Source of all values: a machine-learned model estimating the named method's output, not calculations or measurements. Some random noise has been added.

The entry for Sb at a site normally held by Ge at an interface site in the NiSi (MnP type)/Ge(111) stack (remark: an idealized interface) records the estimated DFT-r2SCAN interface segregation energy (lowest-energy interface site minus semiconductor bulk site) as -1.0 eV.
What does estimated DFT-HSE06 give for the complex binding energy (neutral pair from neutral constituents, > 0 is attractive) of a Be_Ge-F_i pair in zinc-blende SiGe (alloy in an ordered configuration)? 1.4 eV.
If estimated DFT-HSE06 is used for Pd_i-Cd_B in h-BN (P63/mmc), the resulting E_b (energy cost of separating the pair) for neutral defects is about 5.3 eV.
Q: What is the estimated DFT-HSE06 binding energy (positive if they attract) (between neutral defects) for a nearest-neighbor Bi_Ge–Ni_Ge pair in zincblende SiGe (ordered alloy)? A: about 1.36 eV.
The interfacial dopant segregation energy that estimated DFT-r2SCAN assigns to the W interstitial at the Ag (fcc)/SiGe(100) interface (remark: an idealized interface) is about -0.63 eV.
This section concerns the Pt interstitial sitting between the Gd<sub>3</sub>Si<sub>5</sub> (AlB2 type with ordered vacancies) film and the Ge(100) surface (remark: an idealized interface), whose bulk-to-interface segregation energy in estimated DFT-r2SCAN is -4.0 eV.
The predicted relaxed work of separation (impurity left on the energetically preferred surface) for the Cr(110)/VC(001) boundary decorated with P at a dose of 9.1e14 cm^-2 (remark: this method has passed no lab check, and failed one on pairs that react), using estimated r2SCAN+rVV10, is 0.87 J/m^2.
The predicted relaxed work of separation (impurity left on the energetically preferred surface) for Ni(111) deposited over 5.0 atoms of H per square nanometre on Hf-terminated SrHfO<sub>3</sub>(010) (remark: not checked against measurements), using estimated DFT-r2SCAN, is about 0.7 J/m^2.
Using estimated DFT-HSE06, we find that the pairing energy (neutral pair from neutral constituents, > 0 is attractive) for the Hf–vacancy complex (Hf(i)–V(Zn)) in B4 ZnO is 8.4 eV.
With exchange and correlation described by estimated DFT-HSE06, the binding energy (positive if they attract) (between neutral defects) for the Mn_{Ga}–V_{Ga} pair in CuAu-I ordered In0.5Ga0.5As (ordered arrangement of the alloy atoms) is 0.72 eV.
Going by estimated DFT-HSE06, the binding energy of the complex (neutral pair from neutral constituents, positive if bound) for interstitial Ag next to interstitial Cr in diamond cubic Si (Fd-3m) should be 0.5 eV.
Next is NiAl(110) deposited over 5.2e14 O atoms per square centimetre on WSi-terminated W<sub>5</sub>Si<sub>3</sub>(110) (remark: this method has passed no lab check, and failed one on pairs that react), where estimated r2SCAN+rVV10 puts the relaxed separation work (lower of the values for leaving the impurity on the film or on the substrate) at 1.9 J/m^2.
In the estimated r2SCAN+rVV10 description of an overlayer of Al(001) on Mo<sub>2</sub>C(110) with 12.6 atoms/nm² of O at the buried interface (remark: this method has passed no lab check, and failed one on pairs that react), the relaxed interfacial work of separation is 1.51 J/m^2.
In this work, the association energy (energy cost of separating the pair) for neutral pair from neutral constituents for a nearest-neighbor Cr(i)–S(i) pair in Ge at the estimated DFT-HSE06 level is 0.9 eV.
Method: estimated DFT-HSE06; property: binding energy (positive if they attract) (between neutral defects); structure: Sb$_{N}$-Zr$_{i}$ in sinoite (disilicon dinitride oxide); value: 0.28 eV.
Q: What is the estimated DFT-HSE06 pair binding energy (positive means attraction) for neutral pair from neutral constituents for a Sr–Te defect pair (Sr_Sn–Te_O) in tetragonal tin(II) oxide? A: about -0.3 eV.
Density functional theory with estimated r2SCAN+rVV10 puts the interfacial work of separation (both surfaces relaxed, impurity retained by the one that binds it more strongly) for Au(111) on SnO<sub>2</sub>(110) with Mn at 0.92 monolayer coverage trapped beneath the film (remark: this method failed a lab check: a work of adhesion's change between two substrates) at 2.44 J/m^2.
